# Properties predicted by machine learning (not calculations)

Pd2BiSb (P63/mmc)
functional: ML-r2SCAN meta-GGA
LSPR quality factor −ε′/ε″ (λ = 633 nm): 0.86

AlCo2La (Pmma, orthorhombic)
functional: ML-r2SCAN meta-GGA
LSPR quality factor −ε′/ε″ (λ = 633 nm): 0.12